Surrogate-model predictions

estimated HSE06 predicts that P substituting for Al next to an extra, interstitial H atom in wurtzite AlN has an energy released by the reaction P_Al(0) + H_i(-1) → P_Al–H_i(-1) of 0.98 eV.

ML-estimated HSE06 gives B on Zn's site next to Ta on In's site in InGaZnO4 (P2/m) (an ordered alloy) a binding energy in the neutral charge state of -0.3 eV.